Estimated by a model fitted to DFT

ML-estimated r2SCAN run on SiO2 (space group P3221), Y migration by the interstitial mechanism, α-quartz, charge +3 finished: hopping barrier for long-range diffusion = 0.58 eV
estimated HSE06 run on Ge (space group Fd-3m), Sb migration by the vacancy mechanism, diamond-cubic, on Ge's site, paired with a vacancy of Ge, charge -2 finished: migration energy = 0.95 eV
ML-predicted r2SCAN run on rhombohedral LiTaO3, Ge(i)(0) finished: energy barrier for diffusion (excluding formation) = 0.86 eV
ML-estimated HSE06 run on cuprite Cu2O, diffusing Pt interstitials, q = +2 finished: migration energy = 0.87 eV
ML-predicted r2SCAN run on Si (space group Fd-3m), Bi in interstitial configuration in the +3 charge state, diamond-cubic finished: diffusion barrier = 1.44 eV
ML-predicted HSE06 run on β-Si3N4, Ga interstitial in charge state +3 finished: energy barrier for diffusion (excluding formation) = 0.12 eV
ML-estimated HSE06 run on fluorite CaF2, substitutional Br on the F sublattice diffusing with a F vacancy carrying total charge +1 finished: activation energy for migration = 1.96 eV
ML-r2SCAN run on rutile TiO2, +3 state of the Ru interstitial finished: energy barrier for diffusion (excluding formation) = 2.31 eV
surrogate HSE06 run on monoclinic ZrO2, Zn_Zr-V_Zr pair in the -6 charge state finished: hopping barrier for long-range diffusion = 2.16 eV
ML-estimated r2SCAN run on GaAs (space group F-43m), Ga-site W with an adjacent Ga vacancy [0], zinc-blende finished: activation energy for migration = 2.25 eV
ML-estimated r2SCAN run on wurtzite AlN, vacancy-mediated Ta_Al (V_Al partner) carrying total charge -1 finished: migration barrier = 2.98 eV
ML-HSE06 run on bixbyite Sc2O3, interstitial Fe atoms carrying total charge 0 finished: long-range migration barrier = 0.93 eV
estimated r2SCAN run on ZrN (space group Fm-3m), Bi(Zr) diffusing via V(Zr), rock-salt finished: migration barrier = 4.08 eV
ML-predicted HSE06 run on In2O3, Ta(i) with charge +4, bixbyite finished: migration barrier = 1.58 eV
ML-predicted r2SCAN run on Nb (space group Im-3m), diffusing F interstitials, bcc finished: energy barrier for diffusion (excluding formation) = 0.57 eV
ML-r2SCAN run on InGaZnO4 (space group P2/m), W interstitial in charge state +2, ordered crystalline finished: diffusion barrier = 1.22 eV
ML-HSE06 run on HfO2, interstitial Mn atom, q = +1, monoclinic finished: migration barrier = 3.09 eV
ML-r2SCAN run on HfSiO4, Sb interstitial in charge state +5, zircon-type finished: energy barrier for diffusion (excluding formation) = 1.8 eV
ML-predicted r2SCAN run on Ga2O3, Pd in interstitial configuration with charge +2, β-phase finished: energy barrier for diffusion (excluding formation) = 0.79 eV
ML-HSE06 run on rutile SnO2, 0 state of Pt_int finished: activation energy for migration = 0.84 eV
estimated r2SCAN run on rutile GeO2, +3 state of interstitial Fe atoms finished: diffusion barrier = 0.74 eV
estimated r2SCAN run on La2O3 (space group P-3m1), I migration by the interstitial mechanism, hexagonal, charge +1 finished: migration barrier = 0.88 eV
ML-estimated r2SCAN run on NiSi2, F_i, fluorite-type finished: migration enthalpy = 0.73 eV
ML-estimated r2SCAN run on Au, F_int, fcc finished: migration barrier = 0.31 eV
estimated HSE06 run on zinc-blende InP, O interstitial with charge -2 finished: kinetic barrier to long-range diffusion = 1.8 eV
estimated r2SCAN run on YOF, Cr in interstitial configuration with charge +3, rhombohedral finished: migration barrier = 2.36 eV
ML-r2SCAN run on wurtzite BeO, diffusing Ba interstitials carrying total charge +2 finished: diffusion barrier = 1.69 eV
ML-predicted r2SCAN run on BN (space group P63/mmc), Al migration by the interstitial mechanism, hexagonal, charge -1 finished: migration enthalpy = 0.45 eV
surrogate HSE06 run on SnO (space group P4/nmm), Mn(i) with charge +3, tetragonal finished: kinetic barrier to long-range diffusion = 0.7 eV
surrogate r2SCAN run on MgO (space group Fm-3m), interstitial S atoms, q = -2, rock-salt finished: hopping barrier for long-range diffusion = 1.79 eV
ML-HSE06 run on SiC (space group F-43m), Cr(C) diffusing via V(C) with charge +3, 3C finished: activation energy for migration = 6.39 eV
surrogate HSE06 run on GaP (space group F-43m), migration of interstitial Sb, zinc-blende, charge +1 finished: migration barrier = 0.9 eV